Nb3Ge4 (R-3, rhombohedral)
functional: ML-r2SCAN
reflectance at 633 nm: 52 %

Hf2Zr15ScC18 (P6/mmm)
functional: ML-r2SCAN
reflectance at 633 nm: 45 %

Sc3Ti2InPb (R-3m, rhombohedral)
functional: ML-r2SCAN
reflectance at 633 nm: 51 %

Ca2Au3Ga4 (Fmmm, orthorhombic)
functional: ML-r2SCAN
reflectance at 633 nm: 73 %

MgGa2B (Pmma, orthorhombic)
functional: ML-r2SCAN
reflectance at 633 nm: 67 %

Al3Pd2Sn7 (Cmmm, orthorhombic)
functional: ML-r2SCAN
reflectance at 633 nm: 74 %

MgAg4Pd18Au5 (P-6m2, hexagonal)
functional: ML-r2SCAN
reflectance at 633 nm: 64 %

Sr2Ag3Ru4Sn (P-4m2, tetragonal)
functional: ML-r2SCAN
reflectance at 633 nm: 58 %

CoZn4Pd5 (P4/mmm)
functional: ML-r2SCAN
reflectance at 633 nm: 63 %

La2Rh2CuZr3 (Amm2, orthorhombic)
functional: ML-r2SCAN
reflectance at 633 nm: 57 %

Cu4AuSn3 (Pmma, orthorhombic)
functional: ML-r2SCAN
reflectance at 633 nm: 75 %

Pd5Ba7 (C222, orthorhombic)
functional: ML-r2SCAN
reflectance at 633 nm: 41 %

Y2Nb2In (Immm, orthorhombic)
functional: ML-r2SCAN
reflectance at 633 nm: 54 %

CeFeAl3Si (I4mm)
functional: ML-r2SCAN
reflectance at 633 nm: 53 %

Sc5ZnIrRh3 (R32, rhombohedral)
functional: ML-r2SCAN
reflectance at 633 nm: 54 %

Nb3Ni4 (I4/mmm, tetragonal)
functional: ML-r2SCAN
reflectance at 633 nm: 56 %

Cu4Pd5PtAu7 (Ibam)
functional: ML-r2SCAN
reflectance at 633 nm: 63 %

Sr2In5Al3 (P-4m2, tetragonal)
functional: ML-r2SCAN
reflectance at 633 nm: 60 %

La3AmSc4N8 (R-3m)
functional: ML-r2SCAN
reflectance at 633 nm: 24 %

VCrSn7Mo7W9 (P1, triclinic)
functional: ML-r2SCAN
reflectance at 633 nm: 55 %

YAg3 (Pm-3n, cubic)
functional: ML-r2SCAN
reflectance at 633 nm: 66 %

VCrRhPt (I-4m2, tetragonal)
functional: ML-r2SCAN
reflectance at 633 nm: 61 %

Hf3Fe6Sn3As2Au (P-3m1, trigonal)
functional: ML-r2SCAN
reflectance at 633 nm: 51 %

Mg3Rh2Ni (Cmmm, orthorhombic)
functional: ML-r2SCAN
reflectance at 633 nm: 62 %